Machine-learning estimates, not calculations

| compound | method | work of separation [J/m²] |
|---|---|---|
| Pm-3m ScAl3(110) on Pm-3m HoRh(111) | surrogate r2SCAN+rVV10 | 3.53 |
| Pnma Ca2Ge(100) on I41/amd LuPO4(110) | surrogate r2SCAN+rVV10 | 0.74 |
| cubic Fe (110) on top of cubic ErMg (111) | surrogate r2SCAN+rVV10 | 3.05 |
| Fd-3m C(111) on F-43m ScPtSb(110) | surrogate r2SCAN+rVV10 | 3.42 |